Estimates from a network trained on simulations for known or invented materials (not first-principles results).

Formula, Method, Remark, Predicted Tauc bandgap Eg [eV]
amorphous yttrium oxynitride (YO₀.₆₁₄N₀.₅₉), ML-r2SCAN with HSE06's shift, a learned potential made the glass; this method failed a lab check, 2.87
amorphous Ta₀.₇₁Ti₀.₁₉Si₀.₁O₂.₃₅, ML-r2SCAN with HSE06's shift, a learned potential made the glass; this method failed a lab check, 4.48
amorphous Se₀.₇₆Ge₀.₁₈Ga₀.₀₆, ML-r2SCAN with HSE06's shift, a learned potential made the glass; this method failed a lab check, 1.64
amorphous Al47Zr26Nb18Si9 oxide, ML-r2SCAN with HSE06's shift, a learned potential made the glass; this method failed a lab check, 4.54
amorphous Si51P36O13 oxide, ML-r2SCAN with HSE06's shift, a learned potential made the glass; this method failed a lab check, 7.63
amorphous Zr37Ta22Ti22Si19 oxide, ML-r2SCAN with HSE06's shift, a learned potential made the glass; this method failed a lab check, 4.49
amorphous silicon barium magnesium oxynitride (Si₀.₆₇Ba₀.₁₉Mg₀.₁₄O₁.₄₅₄N₀.₁₄₄), ML-r2SCAN with HSE06's shift, a learned potential made the glass; this method failed a lab check, 5.80
amorphous Ta₀.₈₈Y₀.₁₂O₂.₃₈, ML-r2SCAN with HSE06's shift, a learned potential made the glass; this method failed a lab check, 4.70
amorphous Hf₀.₃₇Ta₀.₃₃Nb₀.₃O₂.₃₁, ML-r2SCAN with HSE06's shift, a learned potential made the glass; this method failed a lab check, 4.42
amorphous Si₀.₆₂Ge₀.₁₉Al₀.₁₉O₁.₉, ML-r2SCAN with HSE06's shift, a learned potential made the glass; this method failed a lab check, 5.69
amorphous Ti₀.₃₆Se₀.₂₉Te₀.₂₁Sb₀.₁₄, ML-r2SCAN with HSE06's shift, a learned potential made the glass; this method failed a lab check, 1.47
amorphous Zr₀.₃₈Te₀.₂₈Nb₀.₂₁Y₀.₁₃O₂.₀₄, ML-r2SCAN with HSE06's shift, a learned potential made the glass; this method failed a lab check, 4.03
amorphous Zn72Y28 oxide, ML-r2SCAN with HSE06's shift, a learned potential made the glass; this method failed a lab check, 2.95
amorphous Ge69Si31 oxide, ML-r2SCAN with HSE06's shift, a learned potential made the glass; this method failed a lab check, 5.30
amorphous W₀.₅₆Al₀.₂₃Ge₀.₂₁O₂.₄₅, ML-r2SCAN with HSE06's shift, a learned potential made the glass; this method failed a lab check, 4.30
amorphous Se₀.₅₉Si₀.₃₄S₀.₀₇, ML-r2SCAN with HSE06's shift, a learned potential made the glass; this method failed a lab check, 2.65